At room temperature, Ti0.68V0.32C has an ML-estimated Debye temperature of 884 K.